Source of all values: a machine-learned model estimating the named method's output, not calculations or measurements. Some random noise has been added.

The predicted work of adhesion (energy per area to part the interface into relaxed surfaces, leaving the impurity where the energy is lower) for the Cu(111)/rutile-structured IrO2(101) junction incorporating a sheet density of 6.1e14 zirconium atoms per cm² (remark: this method has passed no lab check, and failed one on pairs that react), using surrogate r²SCAN+rVV10, is 1.6 J m⁻².
At the surrogate r2SCAN level, the segregation energy (final minus initial energy as the dopant leaves the semiconductor interior for the best interface site) for the Nb2O5/Si(001) interface with gallium occupying one Si site (remark: an idealized interface; a learned potential made the glass) is about -0.37 eV.
Our surrogate HSE06 estimate of the sequential binding energy (energy with which the preformed neutral cluster holds one further neutral interstitial) for an extra boron atom between lattice sites trapped by the vacancy-centred Mg3V cluster in diamond cubic Si (Fd-3m) is 2.39 eV.
Based on surrogate r²SCAN+rVV10, the work of separation (relaxed separated slabs minus the joined interface, per unit area, with the impurity on its preferred side) for Ce(001) on anti-CdI2-structured Ta2C(01-12) with sulfur at a dose of 5.3e14 cm^-2 trapped beneath the film (remark: this method has passed no lab check, and failed one on pairs that react) is estimated at 2.7 J m⁻².
Using surrogate HSE06, we find that the binding energy (neutral defects, positive = bound) for the (Zr_Sn + Bᵢ) complex in α-OSn is -0.17 eV.
For the segregation energy for a single sulfur interstitial at the plane of contact between BaSi and Ge(111) (remark: an idealized interface), the surrogate r2SCAN value is about -3.21 eV.
We report the surrogate r2SCAN bulk-to-interface segregation energy for an extra chromium atom between lattice sites at the interface of Ni3Ge (Cu3Au type) on Ge(110) (remark: an idealized interface) as -2.56 eV.
The surrogate r2SCAN result for the interface segregation energy of an extra iron atom between lattice sites at the buried interface of WSi2 (MoSi2 type)-covered Ge(110) (remark: an idealized interface) is -2.93 eV.
